Surrogate-model predictions

germanium, Si_Ge-N_i complex
functional: surrogate HSE06
neutral complex dissociation energy: 0.49 eV

wurtzite AlN, Hf-on-Al substitution immediately neighbouring the Ta-on-Al substitution
functional: ML-estimated HSE06
binding energy at E_F = mid-gap: -1 eV

zinc-blende SiGe [F-43m], complex of a Sc_Ge substitution and a Fe_i interstitial, an ordered alloy
functional: estimated HSE06
energy released by the reaction Sc_Ge(-1) + Fe_i(+1) + h⁺ → Sc_Ge–Fe_i(+1): 0.75 eV

CuAu-I ordered InGaAs2, complex of a chromium interstitial and a lithium interstitial, an ordered alloy
functional: ML-estimated HSE06
binding energy (positive if they attract) (between neutral defects): -0.02 eV

α-Al2O3 [R-3c], interstitial F next to interstitial Ni
functional: ML-predicted HSE06
energy released by the reaction F_i(-1) + Ni_i(0) → F_i–Ni_i(-1): 0.43 eV

diamond, Si on the C sublattice and Sn on the C sublattice on neighbouring sites
functional: surrogate HSE06
energy released by the reaction Si_C(0) + Sn_C(0) + 2 h⁺ → Si_C–Sn_C(+2): -1.79 eV

baddeleyite (ZrO2), Si-on-Zr substitution in the first coordination shell of a single Ba atom replacing Zr
functional: surrogate HSE06
complex binding energy with E_F at the host's own trapped hole's level: 0.96 eV

argutite (GeO2), Sc on Ge's site next to interstitial Mn
functional: ML-estimated HSE06
binding energy (positive if they attract) (Sc_Ge(-1) + Mn_i(+3) → Sc_Ge–Mn_i(+2)): 1.8 eV

bixbyite In2O3, Br_O-S_O complex
functional: surrogate HSE06
charge-neutral pair binding energy: 0.21 eV

bulk 2H-MoS2, complex of the W_Mo substitutional defect and the Sn-on-Mo substitution at nearest-neighbour separation
functional: surrogate HSE06
binding energy, neutral complex from neutral partners: -0.16 eV

bulk 2H-WS2, Se_S substitution next to tantalum substituting for tungsten
functional: ML-HSE06
binding energy, neutral complex from neutral partners: -0.06 eV

4H-SiC [P63mc], interstitial Ni paired with an O_i interstitial
functional: surrogate HSE06
reaction energy gain for Ni_i(+1) + O_i(+1) → Ni_i–O_i(+2): 0.91 eV

monoclinic Ga2O3, barium atom occupying a gallium site paired with a lanthanum atom occupying a gallium site
functional: surrogate HSE06
binding energy (positive if they attract) (Ba_Ga(+1) + La_Ga(0) → Ba_Ga–La_Ga(+1)): 0.51 eV

zinc-blende GaP, Be on Ga's site next to Si on Ga's site
functional: ML-estimated HSE06
Fermi-level-dependent binding energy at the valence band's top: 0.34 eV

silicon, substitutional N on the Si site as a nearest neighbour of the Pd-on-Si substitution
functional: ML-HSE06
binding energy (positive if they attract) (between neutral defects): 1.55 eV

InGaZnO4 [P2/m], Ti on the Ga site next to a W atom occupying an In site, an ordered alloy
functional: ML-predicted HSE06
binding energy (positive if they attract) (between neutral defects): -0.21 eV

rutile SnO2 [P42/mnm], Sb replacing a Sn atom paired with a Si_O substitution
functional: surrogate HSE06
Fermi-level-dependent binding energy at mid-gap: -0.5 eV

wurtzite BeO, vacancy on the Be site paired with an extra, interstitial Cr atom
functional: ML-estimated HSE06
binding energy of the neutral pair: 10.29 eV

wurtzite GaN, Fe on Ga's site next to Ti on Ga's site
functional: surrogate HSE06
charge-neutral pair binding energy: 0.82 eV

zinc-blende InP [F-43m], Cl substituting for P and substitutional Al on the In site side by side
functional: ML-predicted HSE06
energy gain upon Al_In(0) + Cl_P(0) → Al_In–Cl_P(0): 0.2 eV

Si2N2O [Cmc21], 1NN complex of the V_N defect with Cr at an interstitial site
functional: ML-estimated HSE06
binding energy of the 0 complex: 3.53 eV

HfZrO4 [Pc], In_Zr-Se_O complex, an ordered alloy
functional: ML-estimated HSE06
association energy for In_Zr(-1) + Se_O(+2) → In_Zr–Se_O(+1): 0.81 eV

tetragonal SrTiO3 [I4/mcm], Ga on Ti's site next to Re on Sr's site
functional: surrogate HSE06
fixed-charge binding energy (q = +2): 0.27 eV

zinc-blende AlAs, Hf at an Al site next to substitutional Hf on the Al sublattice
functional: ML-predicted HSE06
neutral binding energy: 0.45 eV